crystal, symmetry, case, method, median mean free path of heat-carrying phonons [nm]
VP2O7, C2/c, at 300 K, ML-r2SCAN+U, 35.4
monoclinic S3SrTe2TlY, "Pm, monoclinic", for T = 300 K, ML-r²SCAN, 3.8
orthorhombic CsMnS3Sm, "Cmcm, orthorhombic", for T = 300 K, ML-r2SCAN+rVV10, 15.6
hexagonal Be3Bi2N2Sr3, "P63/mmc, hexagonal", for T = 300 K, ML-r2SCAN+rVV10, 29.5
tetragonal Ba8BrSb5, "I-4, tetragonal", for T = 300 K, ML-r²SCAN, 13.9
monoclinic CoSiTe, "P21/c, monoclinic", for T = 300 K, ML-r²SCAN, 112
In3(NdZn3)S3, P-1, at 300 K, ML-r²SCAN, 10.8
monoclinic F3In, "C2/m, monoclinic", for T = 300 K, ML-r2SCAN+rVV10, 9.4
rhombohedral Ag3F3MoO3, "R3, rhombohedral", for T = 300 K, ML-r²SCAN, 3.48
monoclinic C2N6Ni3Sn, "C2, monoclinic", for T = 300 K, ML-r²SCAN, 28.7
monoclinic Ga6Se7, "P21/m, monoclinic", for T = 300 K, ML-r2SCAN+rVV10, 6.0
hexagonal Bi2Ca3N2Ra3, "P63/mmc, hexagonal", for T = 300 K, ML-r2SCAN+rVV10, 9.9
rhombohedral O6SeTl6, "R-3, rhombohedral", for T = 300 K, ML-r²SCAN, 3.9
trigonal ClEu2H3, "P-3m1, trigonal", for T = 300 K, ML-r²SCAN, 12.6
tetragonal Be4KP3, "P4bm, tetragonal", for T = 300 K, ML-r²SCAN, 15.7
BaLiYS2O, P-1, at 300 K, ML-r²SCAN, 35.1
orthorhombic Co3GaLi12O12, "Cmm2, orthorhombic", for T = 300 K, ML-r2SCAN+U, 48
orthorhombic Bi5CuO10Tb, "Ibam, orthorhombic", for T = 300 K, ML-r²SCAN, 12.1
monoclinic Cr2CuMgO8, "P21/m, monoclinic", for T = 300 K, ML-r²SCAN, 17.6
tetragonal As6Mo2O18Zr3, "I-4, tetragonal", for T = 300 K, ML-r2SCAN+U, 33.5
orthorhombic AlNbO4, "Pbcn, orthorhombic", for T = 300 K, ML-r²SCAN, 13.7
monoclinic BiNdO6Sr2, "P21/c, monoclinic", for T = 300 K, ML-r²SCAN, 26.8
trigonal F6NaNiYb, "P-31c, trigonal", for T = 300 K, ML-r2SCAN+U, 17.0
Cs2YSe3, C2/m, at 300 K, ML-r2SCAN+rVV10, 12.9